# Values estimated by a neural network for known or invented materials

We ran ML-DFT-HSE06 on Sb2Si3B12 (P42/mmc) and found that its predicted band gap is 1.33 eV.
When Sr3P4(110) [Fdd2] with a TiGa3(112) [I4/mmm] overlayer is calculated with ML-r²SCAN+rVV10 (remark: this method failed a lab check), the separation work is 1.20 J/m².
When Rh(111)/polar orthorhombic hafnia-structured ZrO2(210) is calculated with ML-r²SCAN+rVV10 with HSE06 band edges, the n-type SBH is 2.53 eV.
We ran ML-DFT-r2SCAN on Mn in hcp Co at 550 K and found that its Gibbs energy of GB segregation is -0.22 eV.
We ran ML-DFT-r2SCAN on Ba2Ag(MnO3)2 (#12) (absolute temperature 300 K) and found that its κL (isotopically pure) is 2.82 W/(m K).
When Zn(0001)/Ti2N(101) is calculated with ML-r²SCAN+rVV10 (remark: this method failed a lab check), the ideal work of separation (W_sep) is 2.59 J/m².
We ran ML-DFT-r2SCAN on a (11-21) slab of ScZnSn5RuPt3 (#164) and found that its work function φ is 4.36 eV.
When TaHfSiOx glass (Ta:Hf:Si = 85:11:4) is calculated with ML-r²SCAN with HSE06's shift (remark: a learned potential made the glass; this method failed a lab check), the predicted Tauc bandgap Eg is 4.72 eV.